| Crystal | Functional | Result |
|---|---|---|
| cubic HfN(100) on CsCl-type SmRh(110), coincidence cell 2 | ML-r2SCAN+rVV10 | ΔΦ (HfN relative to SmRh) -1.24 eV |
| fcc Pt(110) on tetragonal ZrSiS(001) | ML-r2SCAN+rVV10 | ΔΦ (Pt relative to ZrSiS) 0.65 eV |
| Pa-3 CoS2(100) on Fm-3m CoSi2(110) | ML-r2SCAN+rVV10 | ΔΦ (CoS2 relative to CoSi2) -0.25 eV |
| hexagonal Ru(0001) on hexagonal Hf2S(10-10) | ML-r2SCAN+rVV10 | ΔΦ (Ru relative to Hf2S) 0.86 eV |
| fcc Pd(100) on cubic YSe(100) | ML-r2SCAN+rVV10 | ΔΦ (Pd relative to YSe) 2.54 eV |
| NaCl-type ThGe(100) on cubic Pd3Sn(111) | ML-r2SCAN+rVV10 | ΔΦ (ThGe relative to Pd3Sn) -0.96 eV |
| cubic MgPd(110) on hexagonal La(0001) | ML-r2SCAN+rVV10 | ΔΦ (MgPd relative to La) 0.81 eV |
| orthorhombic Y3Ge4(001) on cubic LaMg2(110) | ML-r2SCAN+rVV10 | ΔΦ (Y3Ge4 relative to LaMg2) 0.58 eV |
| hexagonal Ti(10-10) on hexagonal Nb3Te4(10-10) | ML-r2SCAN+rVV10 | ΔΦ (Ti relative to Nb3Te4) 0.06 eV |
| cubic BaNbO3(100) on fcc Pd(111) | ML-r2SCAN+rVV10 | ΔΦ (BaNbO3 relative to Pd) -3.08 eV |
| orthorhombic Hf3AlN(001) on fluorite-type NiSi2(111) | ML-r2SCAN+rVV10 | ΔΦ (Hf3AlN relative to NiSi2) -0.67 eV |
| P4/mmm FeNi(100) on P63/mmc RhTe(10-10) | ML-r2SCAN+rVV10 | ΔΦ (FeNi relative to RhTe) -0.40 eV |